Estimates, from a fitted model

ML-estimated volume per atom [Å³]
Sc3Cu4Si4 (Immm, #71) = 15.1
CrSc2Si2Rh5 = 14.6
K6Tm2Lu2P4O19 = 14.2
Fe2AsHO5 = 11.5
Ga2TeI8 (C2/m, #12) = 42
ZnCl2O8 = 13.2
VNO5 = 12.9
La6S4N3Cl = 23